ML-DFT (r2SCAN) predicts that the Mg<sub>2</sub>InGaO<sub>5</sub> (0001) surface in P6<sub>5</sub>22 (from the bulk band edges) has an IP of 6.31 eV.
ML-hybrid DFT (HSE06) gives a (10-11)-oriented MnBeN2 surface in R-3m (from the bulk band edges) an IP of 5.58 eV.